According to ML-r2SCAN+rVV10, t-HfO₂(001) grown on t-HfO₂(100) (remark: this method failed a lab check) has a work of separation of 2.45 J/m².
At the ML-r2SCAN+rVV10 level, hexagonal molybdenum phosphide (101̄1) grown on face-centered cubic palladium(100) (remark: this method failed a lab check) shows a work of separation of 4.20 J/m².
At the ML-r2SCAN+rVV10 level, sulvanite-type copper tantalum telluride (100) grown on titanium disilicide (111) [Fddd], fit 3 (remark: this method failed a lab check) shows a work of separation of 0.78 J/m².
According to ML-r2SCAN+rVV10, Pnma PrScO3(101) on P63/mmc WSe2(0001) (remark: this method failed a lab check) has a work of separation of 0.46 J/m².
According to ML-r2SCAN+rVV10, cubic sodium sulfide (111) grown on α-BaCu₂Se₂(001) (remark: this method failed a lab check) has a work of separation of 0.80 J/m².
According to ML-r2SCAN+rVV10, orthorhombic iron diphosphide (101) grown on rhombohedral nickel carbide (101̄4) (remark: this method failed a lab check) has a work of separation of 4.01 J/m².
At the ML-r2SCAN+rVV10 level, Ibam SiS2(010) on P-6m2 InSe(0001) (remark: this method failed a lab check) shows a work of separation of 0.16 J/m².
At the ML-r2SCAN+rVV10 level, cubic holmium monotelluride (100) grown on orthorhombic Bi₂GeO₅(100) (remark: this method failed a lab check) shows a work of separation of 2.13 J/m².